Estimated by a model fitted to DFT

crystal  space group  system  theory  remark  result
SiC  P63mc  H migration by the vacancy mechanism, 4H, on C's site, paired with a vacancy of C, charge +1  ML-estimated DFT-HSE06  -  migration barrier 2.77 eV
baddeleyite (ZrO2)  -  Zr–F complex (Zr_i–F_O)  surrogate DFT-HSE06  shallow levels aren't counted  transition level ε(2+/3+) measured from the VBM 4.01 eV
GaAs  -  diffusion of the W_Ga-v_Ga complex, -2 charge state  surrogate DFT-r2SCAN  -  migration barrier 2.33 eV
GaSb  -  Si_i migration, neutral  ML-predicted DFT-r2SCAN  -  migration barrier 0.57 eV
HfO2  Pca21  N migration by the vacancy mechanism, polar orthorhombic, on O's site, paired with a vacancy of O, charge +1  ML-estimated DFT-r2SCAN  -  migration barrier 1.27 eV
cubic In2O3  Ia-3  Mo_i migration, bixbyite, +6 charge state  ML-DFT-r2SCAN  -  migration barrier 1.75 eV
α-Al2O3  R-3c  La–B complex (La_Al–B_Al)  surrogate DFT-HSE06  -  E_b for B_Al[2-] + La_Al[0] + 2 e⁻ → (B_Al–La_Al)[4-] (positive if bound) 1.19 eV
tetragonal SnO2  P42/mnm  Pt_i migration, rutile, +4 charge state  estimated DFT-HSE06  -  migration barrier 1.59 eV
quartz (SiO2)  P3221  Li–Ag complex (Li_i–Ag_Si)  estimated DFT-HSE06  -  E_b for neutral pair from neutral constituents (positive if bound) 7.61 eV
diamond cubic Si  Fd-3m  K on Si's site next to interstitial Fe  ML-DFT-HSE06  shallow levels aren't counted  transition level ε(-/0) measured from the VBM 0.75 eV
trigonal La2O3  P-3m1  Se_i migration, hexagonal, +2 charge state  estimated DFT-r2SCAN  -  migration barrier 1.33 eV
beta-Si3N4  P63/m  Cr–Sn complex (Cr_i–Sn_Si)  ML-DFT-HSE06  -  E_b for Sn_Si[0] + Cr_i[+] → (Sn_Si–Cr_i)[+] (positive if bound) 0.36 eV
zircon-type HfSiO4  -  N–Ga complex (N_i–Ga_O)  ML-estimated DFT-HSE06  shallow levels aren't counted  transition level ε(2+/3+) measured from the VBM 2.09 eV
rutile TiO2  P42/mnm  C on O's site next to K on Ti's site  ML-predicted DFT-HSE06  -  E_b for C_O[0] + K_Ti[3-] → (C_O–K_Ti)[3-] (positive if bound) 0.32 eV
MgO  -  Sr–N complex (Sr_Mg–N_O)  surrogate DFT-HSE06  -  E_b for N_O[4+] + Sr_Mg[0] → (N_O–Sr_Mg)[4+] (positive if bound) 0.61 eV
rhombohedral TaLiO3  R3c  As_i migration, rhombohedral, +1 charge state  ML-predicted DFT-r2SCAN  -  migration barrier 0.96 eV
TiN  Fm-3m  O migration by the vacancy mechanism, rock-salt, on Ti's site, paired with a vacancy of Ti  ML-predicted DFT-r2SCAN  -  migration barrier 4.33 eV
YF3  Pnma  Sb migration by the interstitial mechanism, orthorhombic, charge +5  ML-DFT-r2SCAN  -  migration barrier 2.34 eV
Sc2O3  Ia-3  S migration by the vacancy mechanism, bixbyite, on O's site, paired with a vacancy of O, charge +2  surrogate DFT-r2SCAN  -  migration barrier 1.94 eV
α-quartz GeO2  -  Be–I complex (Be_i–I_O)  surrogate DFT-HSE06  -  E_b for I_O[+] + Be_i[2+] → (I_O–Be_i)[3+] (positive if bound) -1.06 eV
zircon (ZrSiO4)  -  Ta–Al complex (Ta_Si–Al_Si)  surrogate DFT-HSE06  shallow levels aren't counted  transition level ε(2-/-) measured from the VBM 5.85 eV
wurtzite GaN  P63mc  Be on Ga's site next to Ta on Ga's site  ML-predicted DFT-HSE06  -  E_b for Be_Ga[-] + Ta_Ga[2+] → (Be_Ga–Ta_Ga)[+] (positive if bound) 1.09 eV
β-Ga2O3  C2/m  O–Mo complex (O_Ga–Mo_Ga)  surrogate DFT-HSE06  -  E_b for neutral pair from neutral constituents (positive if bound) 1.66 eV
AlAs  -  Zn_i migration, neutral  ML-predicted DFT-HSE06  -  migration barrier 0.86 eV
BN  F-43m  Ge on B's site next to Na on B's site  estimated DFT-HSE06  -  E_b for Ge_B[+] + Na_B[2-] → (Ge_B–Na_B)[-] (positive if bound) 1.28 eV
ZnO  -  F–C complex (F_O–C_O)  surrogate DFT-HSE06  -  E_b for neutral pair from neutral constituents (positive if bound) 1.13 eV
HfZrO4  Pc  Ba on Hf's site next to Ti on Zr's site, an ordered alloy  ML-estimated DFT-HSE06  -  E_b for Ba_Hf[2-] + Ti_Zr[-] → (Ba_Hf–Ti_Zr)[3-] (positive if bound) -0.01 eV
2H-MoS2  -  I–F complex (I_S–F_S)  surrogate DFT-HSE06  shallow levels aren't counted  transition level ε(0/+) measured from the VBM 0.76 eV
Ge  -  diffusion of the Li_Ge-v_Ge complex, +1 charge state  ML-predicted DFT-r2SCAN  -  migration barrier 0.97 eV
cubic Y2O3  Ia-3  Hf_i migration, bixbyite, +2 charge state  ML-DFT-r2SCAN  -  migration barrier 2.17 eV
cubic BAs  -  Si–Nb complex (Si_B–Nb_B)  ML-estimated DFT-HSE06  -  E_b for Fermi energy at mid-gap (positive if bound) -0.04 eV
2H-WSe2  -  vacancy–Ga complex (v_Se–Ga_W)  estimated DFT-HSE06  -  E_b for neutral pair from neutral constituents (positive if bound) 1.02 eV